Estimated by a model fitted to DFT

Q: What does ML-r2SCAN+rVV10 give for Pm-3m Ni3Ge(110) on I41/amd Mo2N(001)?
A: The work of separation is 3.86 J m-2.

Q: What does ML-r2SCAN+rVV10 give for a β-YSF(0001)/rhombohedral Ba2NF(0001) stack?
A: The work of separation is 1.32 J m-2.

Task: estimate the ML-r2SCAN+rVV10 result for I4/mmm MoSi2(001) on P63/mmc Mg(10-11).
Answer: work of separation 2.04 J m-2

Q: What does ML-r2SCAN+rVV10 give for a tetragonal Mo3B2(110)/tetragonal V8N(110) stack?
A: The work of separation is 6.28 J m-2.

Q: What does ML-r2SCAN+rVV10 give for a C15 MgCu2(100)/tetragonal Nb5Se4(110) stack?
A: The work of separation is 1.44 J m-2.

Q: What does ML-r2SCAN+rVV10 give for the O-terminated PtCoO2(0001)/Rh(001) interface (remark: this method has passed no lab check, and failed one on pairs that react)?
A: The work of separation is 3.2 J m-2.

Task: estimate the ML-r2SCAN+rVV10 result for the Ti-terminated Ti5Si3(10−11)/Cd(0001) interface (remark: this method has passed no lab check, and failed one on pairs that react).
Answer: work of separation 2.12 J m-2

Q: What does ML-r2SCAN+rVV10 give for Pnnm Zr2Se(100) on Cc Cu2SiS3(010) (remark: this method failed a lab check: work of separation)?
A: The work of separation is 1.74 J m-2.

Task: estimate the ML-r2SCAN+rVV10 result for a hexagonal Nd(0001)/hexagonal WC(11-20) stack.
Answer: work of separation 3.42 J m-2

Task: estimate the ML-r2SCAN+rVV10 result for NiAl(110) on SiO2(110) (rutile structure) (remark: this method failed a lab check: a work of adhesion's change between two substrates).
Answer: work of separation 0.78 J m-2

Task: estimate the ML-r2SCAN+rVV10 result for a NiAs-type RhTe(10-10)/cubic CdS(100) stack (remark: this method failed a lab check: work of separation).
Answer: work of separation 0.97 J m-2

Q: What does ML-r2SCAN+rVV10 give for a fcc Rh(100)/tetragonal CuAl2(211) stack?
A: The work of separation is 5.28 J m-2.

Q: What does ML-r2SCAN+rVV10 give for the MoO2(−101)/Ir(001) interface (remark: this method has passed no lab check, and failed one on pairs that react)?
A: The work of separation is 2.41 J m-2.

Task: estimate the ML-r2SCAN+rVV10 result for a cubic LaTe(100)/tetragonal Zr3GeO8(001) stack (remark: this method failed a lab check: work of separation).
Answer: work of separation 1.63 J m-2

Task: estimate the ML-r2SCAN+rVV10 result for a hexagonal WSe2(0001)/orthorhombic Ag2SO4(001) stack.
Answer: work of separation 0.45 J m-2

Task: estimate the ML-r2SCAN+rVV10 result for a hexagonal Sr(10-11)/rhombohedral RbDyO2(10-14) stack (remark: this method failed a lab check: work of separation).
Answer: work of separation 0.87 J m-2

Task: estimate the ML-r2SCAN+rVV10 result for a L12 Ni3Si(100)/tetragonal CoPt(001) stack.
Answer: work of separation 4.5 J m-2

Task: estimate the ML-r2SCAN+rVV10 result for a hexagonal Ta3AlC2(0001)/tetragonal Pr2O2Te(103) stack (remark: this method failed a lab check: work of separation).
Answer: work of separation 1.94 J m-2

Q: What does ML-r2SCAN+rVV10 give for P63/mmc Zn(0001) on Im-3m K(111)?
A: The work of separation is 0.73 J m-2.

Task: estimate the ML-r2SCAN+rVV10 result for P42/mnm TaO2(110) on Fm-3m PrH2(111).
Answer: work of separation 1.99 J m-2

Q: What does ML-r2SCAN+rVV10 give for a hexagonal WSe2(0001)/cubic MgSe(100) stack?
A: The work of separation is 0.32 J m-2.

Q: What does ML-r2SCAN+rVV10 give for a β-WP2(111)/hexagonal ZrNi3(0001) stack?
A: The work of separation is 3.81 J m-2.

Q: What does ML-r2SCAN+rVV10 give for a tetragonal KAgO(101)/hexagonal MoTe2(0001) stack?
A: The work of separation is 0.24 J m-2.

Task: estimate the ML-r2SCAN+rVV10 result for a cubic MgAg(100)/cubic BaMoO3(100) stack.
Answer: work of separation 1.67 J m-2

Task: estimate the ML-r2SCAN+rVV10 result for a D03 LaMg3(111)/half-Heusler YNiSb(100) stack (remark: this method failed a lab check: work of separation).
Answer: work of separation 1.86 J m-2

Q: What does ML-r2SCAN+rVV10 give for a β-Ta2N(11-2-1)/hexagonal TaB2(0001) stack?
A: The work of separation is 5.07 J m-2.

Task: estimate the ML-r2SCAN+rVV10 result for P6/mmm NbAu2(11-20) on P63/mmc Tc(0001).
Answer: work of separation 4.39 J m-2

Q: What does ML-r2SCAN+rVV10 give for R-3c IrF3(10-11) on Fm-3m SrSe(100)?
A: The work of separation is 1.52 J m-2.

Q: What does ML-r2SCAN+rVV10 give for a hexagonal Hf5Ge3(10-10)/perovskite NdGaO3(100) stack (remark: this method failed a lab check: work of separation)?
A: The work of separation is 3.08 J m-2.

Q: What does ML-r2SCAN+rVV10 give for P63/mmc Hf(0001) on I-43m Li3NbO4(110) (remark: this method failed a lab check: work of separation)?
A: The work of separation is 1.56 J m-2.

Task: estimate the ML-r2SCAN+rVV10 result for Co(0001) on HfSi(210) (FeB structure) (remark: this method has passed no lab check, and failed one on pairs that react).
Answer: work of separation 3.79 J m-2

Q: What does ML-r2SCAN+rVV10 give for the Ta2Si(112)/La(111) interface (remark: this method has passed no lab check, and failed one on pairs that react)?
A: The work of separation is 2.92 J m-2.